amorphous Si74Al16Ca10 oxide was studied in ML-r2SCAN meta-GGA (remark: a learned potential made the glass), where its static dielectric constant ε0 equals 5.12. Within ML-r2SCAN meta-GGA, a-(Ga0.61Al0.39)2O3 (remark: a learned potential made the glass) is found to have a static dielectric constant ε0 of 10.3. Within ML-r2SCAN meta-GGA, amorphous zinc germanium indium oxide (Zn0.39Ge0.31In0.3O1.46) (remark: a learned potential made the glass) is found to have a static dielectric constant ε0 of 12.5. Within ML-r2SCAN meta-GGA, a-S-Se-Ge-Te (10 at.% Se, 4 at.% Ge and 3 at.% Te, balance S) (remark: a learned potential made the glass) is found to have a static dielectric constant ε0 of 5.45. amorphous Ge14Se55Te31 was studied in ML-r2SCAN meta-GGA (remark: a learned potential made the glass), where its static dielectric constant ε0 equals 15.2. Within ML-r2SCAN meta-GGA, a-HfZrON (23.3 at.% Hf, 14.3 at.% Zr, 36.8 at.% O and 25.6 at.% N) (remark: a learned potential made the glass) is found to have a static dielectric constant ε0 of 26.1. Within ML-r2SCAN meta-GGA, a-As-Si-Ge (39 at.% Si and 18 at.% Ge, balance As) (remark: a learned potential made the glass) is found to have a static dielectric constant ε0 of 15.6. Within ML-r2SCAN meta-GGA, a-(Hf0.67Si0.33)O2 (remark: a learned potential made the glass) is found to have a static dielectric constant ε0 of 12.4. Within ML-r2SCAN meta-GGA, amorphous zinc scandium yttrium oxide (Zn0.58Sc0.31Y0.11O1.21) (remark: a learned potential made the glass) is found to have a static dielectric constant ε0 of 16.2. Within ML-r2SCAN meta-GGA, amorphous tantalum silicon magnesium aluminum oxide (Ta0.44Si0.27Mg0.22Al0.07O1.965) (remark: a learned potential made the glass) is found to have a static dielectric constant ε0 of 11.0. Within ML-r2SCAN meta-GGA, amorphous titanium yttrium zirconium lutetium oxide (Ti0.34Y0.23Zr0.22Lu0.21O1.78) (remark: a learned potential made the glass) is found to have a static dielectric constant ε0 of 21.7. Within ML-r2SCAN meta-GGA, a-TeAlON (27.7 at.% Te, 14.3 at.% Al, 20.3 at.% O and 37.7 at.% N) (remark: a learned potential made the glass) is found to have a static dielectric constant ε0 of 17.0.